Machine-learning estimates for real and hypothetical materials (not simulated directly):

When a (110)-oriented surface of PtCo$_{5}$La$_{12}$ [C2/m, monoclinic] is calculated with ML-RPBE, the ΔE_H (RPBE) is -0.6 eV.
When HfAgKS$_{3}$ [Cmcm, orthorhombic] is calculated with ML-HSE06 hybrid DFT, the estimated energy gap is 1.9 eV.
When the crystalline GaZrN$_{2}$/amorphous Al$_{2}$O$_{3}$ interface is calculated with ML-r2SCAN meta-GGA (remark: a learned potential made the glass), the rigid work of separation is 1.8 J/m².
We ran ML-r2SCAN with HSE06 band edges on Ti$_{2}$AlC on top of 3C-SiC(110) (remark: this method failed a lab check) and found that its Φ$_{Bn}$ is 0.4 eV.
We ran ML-r2SCAN+rVV10 with HSE06 band edges on the As(01-12)–SnO monolayer interface (remark: this method failed a lab check) and found that its Φ$_{Bn}$ is 2.1 eV.
When the Ti(10-10)–BiOCl monolayer interface is calculated with ML-r2SCAN+rVV10, the unrelaxed W$_{sep}$ is 4.9 J/m².
When a Ga-for-Cu substitution (Ga$_{\mathrm{Cu}}$) in HgCu$_{2}$SiTe$_{3}$Se [Cm, monoclinic] is calculated with ML-r2SCAN+rVV10 with HSE06 band edges (remark: further charges may be stable), the transition level ε(+1/0) measured from the VBM is 0.7 eV.
When the interface of ZnS$_{0.625}$Se$_{0.0625}$Te$_{0.3125}$ with GaP$_{0.4375}$As$_{0.5625}$ on a (110) AlAs$_{0.625}$P$_{0.375}$ substrate is calculated with ML-HSE06 with spin–orbit coupling (remark: this method failed a lab check), the valence band offset (ZnS$_{0.625}$Se$_{0.0625}$Te$_{0.3125}$ relative to GaAs$_{0.5625}$P$_{0.4375}$) is -0.4 eV.